Approximate values from a learned model.

At the ML-DFT-r2SCAN level, trigonal LiPt2Se3 in P-3m1 (temperature: 300 K) shows a Wigner coherence term as a percentage of total κ_L of 3.7.

According to ML-DFT-r2SCAN, tetragonal Co5RhIr4 in P4/mmm has a single-crystal elastic constant C12 of 130 GPa.

According to ML-r2SCAN+rVV10, Au3Ge2Si3P6 in I-43m has an average volume per atom of 19.0 A^3/atom.

At the ML-r2SCAN+U level, rhombohedral MnF3 (manganic fluoride) in R-3 shows a predicted E_g^dir of 0.76 eV.

According to ML-r2SCAN+U, monoclinic Gd6Sc2FeCu3O18 in P2_1/c has a D_calc of 7.33 g/cc.

At the ML-DFT-r2SCAN level, monoclinic U3CoSbAs5 in Pm shows a maximum Drude plasma frequency of 2.88 eV.

According to ML-r2SCAN+rVV10, amorphous Fe55Nb28Bi17 oxide (remark: a learned potential made the glass) has an average cation coordination of 5.38.

At the ML-DFT-r2SCAN level, tetragonal LaAl2O4F in P4/mmm shows a m_h* along c of 3.0 m_0.

According to ML-DFT-PBEsol, hexagonal Y2Ti30Si3 in P-6 has a D_calc of 4.71 g/cc.

At the ML-DFT-r2SCAN level, triclinic Y2NbGa6Ni2 in P-1 shows a transport spin polarisation of 5 %.

According to ML-DFT-r2SCAN, hexagonal BaSc2Al6 in P6/mmm has a total DOS at the Fermi energy of 0.492 per eV per atom.

At the ML-DFT-r2SCAN level, amorphous P74B26 (remark: a learned potential made the glass) shows an average CN of 4.7.